{"compound": "amorphous B0.6Sr0.4O1.3 on GaN", "method": "ML-r²SCAN with hybrid band edges", "remark": "a learned potential made the glass; this method failed a lab check", "electron barrier [eV]": 2.68}
{"compound": "Pb₂DyAsO₆", "space_group": "R3̄", "method": "ML-DFT (r2SCAN)", "electronic permittivity": 5.46}
{"compound": "amorphous Si66Y24P10 oxynitride with 18% N", "method": "ML-r²SCAN with HSE06's shift", "remark": "a learned potential made the glass; this method failed a lab check", "estimated Tauc gap [eV]": 5.48}
{"compound": "BaSi₂Te₅", "space_group": "Fd3̄m", "system": "substitutional holmium on the tellurium site", "method": "ML-r²SCAN with HSE06 band edges", "remark": "further charges may be stable; 4f levels left out", "transition level above valence band (+1/0) [eV]": 1.07}
{"compound": "Ca₃Pr₄C₂Br₁₀", "space_group": "C2/m", "method": "ML-hybrid DFT (HSE06)", "remark": "4f levels left out", "estimated band gap [eV]": 1.78}
{"compound": "ordered AgAlSe₁.₅S₀.₅", "space_group": "C2", "system": "(101)-oriented surface", "method": "ML-DFT (r2SCAN)", "surface energy [J/m2]": 0.46}
{"compound": "LiSbBr", "space_group": "R3̄m", "method": "ML-hybrid DFT (HSE06)", "estimated band gap [eV]": 1.06}
{"compound": "cobalt diantimonide", "space_group": "Fdd2", "system": "(100)-oriented surface", "method": "ML-DFT (r2SCAN)", "work function [eV]": 4.61}
{"compound": "a-Si₂₅.₄Ta₉.₉O₄₃.₄N₂₁.₄", "method": "an ML model of a learned potential", "density [g/cm³]": 4.14}
{"compound": "Cd4PoTePI", "space_group": "C2/c", "method": "ML-r²SCAN+rVV10", "mean electron effective mass [m_e]": 0.121}
{"compound": "Ag₂V₂O₇", "space_group": "P1̄", "method": "ML-DFT (r2SCAN)", "electronic permittivity by r2SCAN": 7.58}
{"compound": "Na2Rh2SnO6", "space_group": "C2/m", "system": "(111) surface, from the bulk band edges", "method": "ML-DFT (r2SCAN)", "ionization energy [eV]": 4.65}